C vacancy migration in SnFe3C (Pm-3m) (path: the easiest) was studied in ML-r2SCAN on a learned potential's paths, where its activation energy for migration equals 3.3 eV.
Within ML-r2SCAN+rVV10 on a learned potential's paths, C migration by the vacancy mechanism in Li8Ga3C18 (P3m1) (path: the easiest) is found to have an activation energy for migration of 1.7 eV.
Ni_i migration in Ni4LaAs2 (P4_2/mnm) (path: the easiest) was studied in ML-r2SCAN on a learned potential's paths, where its activation energy for migration equals 0.7 eV.
Zn migration by the vacancy mechanism in Zn3WO6 (Pmm2) (charge: 2, path: the easiest) was studied in ML-r2SCAN on a learned potential's paths, where its activation energy for migration equals 0.7 eV.
Within ML-r2SCAN on a learned potential's paths, O vacancy migration in Os5ThSr6N6O9 (Immm) (path: the easiest) is found to have an activation energy for migration of 1.9 eV.
As vacancy migration in α-magnesium arsenide (ion charge: -3, path: the easiest) was studied in ML-HSE06 on a learned potential's paths, where its activation energy for migration equals 1.7 eV.
Te_i migration in Y2SrTe4 (R-3m) (path: the easiest) was studied in ML-HSE06 on a learned potential's paths, where its activation energy for migration equals 0.5 eV.
Within ML-HSE06 on a learned potential's paths, S vacancy migration in ZnHgS2 (Pmc2_1) (ion charge: -2, path: the easiest) is found to have an activation energy for migration of 1.0 eV.
O vacancy migration in FeBi3O6 (Ia-3) (ion charge: -2, path: the easiest) was studied in ML-HSE06 on a learned potential's paths, where its activation energy for migration equals 0.7 eV.
Ni_i migration in D022-Ni3Ti (path: the easiest) was studied in ML-r2SCAN on a learned potential's paths, where its activation energy for migration equals 0.3 eV.
Within ML-r2SCAN+rVV10 on a learned potential's paths, As_i migration in BeAs2 (C2/c) (path: the easiest) is found to have an activation energy for migration of 0.5 eV.
Si_i migration in Ag2SrSiS4 (I-42m) (ion charge: 2, path: the easiest) was studied in ML-r2SCAN+rVV10 on a learned potential's paths, where its activation energy for migration equals 0.7 eV.
Within ML-r2SCAN on a learned potential's paths, F_i migration in YOF (yttrium oxyfluoride) (R-3m) (ion charge: -1, path: the easiest) is found to have an activation energy for migration of 0.8 eV.
O vacancy migration in Y7LaO12 (C2/c) (ion charge: -2, path: the easiest) was studied in ML-r2SCAN on a learned potential's paths, where its activation energy for migration equals 0.9 eV.
Within ML-r2SCAN+U on a learned potential's paths, Li migration by the interstitial mechanism in LiMnHgF6 (P321) (charge: 1, path: the easiest) is found to have an activation energy for migration of 0.3 eV.
Within ML-r2SCAN on a learned potential's paths, Ru_i migration in orthorhombic zirconium ruthenium phosphide (path: the easiest) is found to have an activation energy for migration of 1.1 eV.
Within ML-r2SCAN+rVV10 on a learned potential's paths, Sr_i migration in PbSr3Te4 (R-3m) (path: the easiest) is found to have an activation energy for migration of 0.9 eV.
Within ML-r2SCAN on a learned potential's paths, As vacancy migration in Pt5CoAs (P4/mmm) (path: the easiest) is found to have an activation energy for migration of 2.4 eV.
Within ML-r2SCAN on a learned potential's paths, Sc vacancy migration in fcc scandium (path: the easiest) is found to have an activation energy for migration of 0.5 eV.
Within ML-HSE06 on a learned potential's paths, N vacancy migration in Sc3GaN4 (Cm) (ion charge: -3, path: the easiest) is found to have an activation energy for migration of 1.9 eV.
Mg_i migration in Hg7MgSe8 (F-43m) (ion charge: 2, path: the easiest) was studied in ML-HSE06 on a learned potential's paths, where its activation energy for migration equals 0.7 eV.
Within ML-r2SCAN on a learned potential's paths, O migration by the vacancy mechanism in InGaSb2O8 (P1) (charge: -2, path: the easiest) is found to have an activation energy for migration of 1.2 eV.
Within ML-HSE06 on a learned potential's paths, Ba_i migration in BaFeO4 (barium ferrate) (C2/m) (ion charge: 2, path: the easiest) is found to have an activation energy for migration of 0.4 eV.
O vacancy migration in SrNb2O6 (strontium metaniobate) (Cccm) (ion charge: -2, path: the easiest) was studied in ML-r2SCAN on a learned potential's paths, where its activation energy for migration equals 0.7 eV.
Within ML-HSE06 on a learned potential's paths, Mg_i migration in MgP2 (C2/c) (ion charge: 2, path: the easiest) is found to have an activation energy for migration of 0.5 eV.
Eu migration by the vacancy mechanism in CsEu2AlSi5Te14 (P-1) (charge: 2, path: the easiest) was studied in ML-r2SCAN on a learned potential's paths, where its activation energy for migration equals 1.6 eV.
Se_i migration in GeSi4Se4S2 (I-4m2) (ion charge: 1, path: the easiest) was studied in ML-r2SCAN on a learned potential's paths, where its activation energy for migration equals 0.6 eV.
Within ML-r2SCAN+U on a learned potential's paths, Fe vacancy migration in ScFeBi2O6 (Pc) (ion charge: 2, path: the easiest) is found to have an activation energy for migration of 2.0 eV.
S_i migration in In5CsS6 (P4/m) (path: the easiest) was studied in ML-r2SCAN+rVV10 on a learned potential's paths, where its activation energy for migration equals 1.0 eV.
Within ML-r2SCAN on a learned potential's paths, O vacancy migration in InO2 (C2/c) (ion charge: -2, path: the easiest) is found to have an activation energy for migration of 0.8 eV.
Within ML-HSE06 on a learned potential's paths, K migration by the vacancy mechanism in CsKTl2O4 (Pbca) (charge: 1, path: the easiest) is found to have an activation energy for migration of 0.8 eV.
Mg vacancy migration in InAlMgSi3S9 (P-1) (ion charge: 1, path: the easiest) was studied in ML-r2SCAN+rVV10 on a learned potential's paths, where its activation energy for migration equals 1.3 eV.